These calculated values have been blurred a little, so none is exact.

The approximate r2SCAN+rVV10 result for the work of interfacial separation of Hf2S(0001)/orthorhombic SrZrO3(001) (remark: this method failed a lab check: work of separation) is about 2.62 J/m2.
Using approximate HSE06 with spin–orbit coupling, we find that the conduction band offset (In0.125Al0.875As0.6875Sb0.3125 relative to In0.375Ga0.625As) for the junction between InGaAs (In content 37.5%) and In0.125Al0.875As0.6875Sb0.3125, (001) orientation, at the in-plane lattice constant of InP is about 0.77 eV.
Using approximate HSE, we find that the 2D migration barrier in the (0 0 1) plane for Au migration by the interstitial mechanism in BeO (P63mc, wurtzite, charge -1) (remark: In r2SCAN a form with the displaced host atom further from the guest, or the host further rearranged, lies up to 0.3 eV below the lowest compact form) is 1.37 eV.
Our approximate r²SCAN estimate of the segregation energy from bulk In0.5Ga0.5P for boron sitting on gallium or indium sites where the In0.5Ga0.5P layer meets the underlying GaAs(001) (1.56×10¹⁴ cm⁻²) is -0.06 eV.
Question: For Pt_i migration in α-quartz SiO2 (neutral), what is the upper limit on E_mig for 3D diffusion in approximate r²SCAN? Answer: 1.18 eV.
In approximate r2SCAN (VASP, on a learned potential's structure, coarse mesh, spin orbit: True), the grain boundary segregation energy per defect associated with a Σ11(332) grain boundary in Ir with Cl for its roomy atom and Cl for its tight atom is -2.72 eV.
The approximate r²SCAN segregation energy at the most favorable site for the O impurity in Ta at T = 400 K is about -1.38 eV.
Note that the approximate r2SCAN+rVV10 with HSE06 band edges valence band offset (MgPSe3 relative to WS2) for WS2 on MgPSe3 (remark: this method failed a lab check: barrier for holes) is -0.46 eV.
The approximate r²SCAN functional places the segregation energy at the most favorable site for the P impurity in Ni at T = 450 K at about -0.95 eV.
Entry for a N dopant on an O site next to a Ti dopant on a Hf site in HfO2 (Pca21): approximate r²SCAN minimum energy found with respect to the nearest pair for charge -1 and defect–defect distance 4.07 Å = 0.24 eV.
For F_i migration in zinc-blende BAs (+1 charge state) (remark: At the lowest form or the saddle a carrier is only weakly bound, and spreads over much of the supercell; The program warned of excitonic_instability at the lowest form or on the highest hop, so an electronic state may not be the lowest), the approximate r²SCAN migration barrier in all three dimensions is 2.0 eV.
[approximate r²SCAN] The E(impurity in Si0.75Ge0.25) − E(impurity in Si) for Mg_Ge or Mg_Si at the Si0.75Ge0.25/Si(001) interface (1.69×10¹⁴ cm⁻²) (remark: the alloy is an ordered stand-in) is -0.25 eV.
Turning to Nb(110)/Cu2ZnSiTe4(001) (remark: this method failed a lab check: a barrier's change between two metals on one substrate), the approximate r2SCAN+rVV10 with HSE06 band edges Schottky barrier height for holes amounts to about 0.52 eV.
Based on approximate HSE, the pair binding energy (S_As⁺ + Zn_Ga⁻ -> (S_As-Zn_Ga)⁰, > 0 is attractive) for a S dopant on an As site next to a Zn dopant on a Ga site in CuAu-I ordered GaInAs2 (P-4m2, long-range-ordered alloy) is estimated at 0.57 eV.
Note on a F dopant on an O site next to a Zr dopant on a Si site in low quartz (SiO2): pair binding energy (F_O⁻ + Zr_Si⁰ -> (F_O-Zr_Si)⁻, > 0 is attractive) with approximate r²SCAN is 0.8 eV.
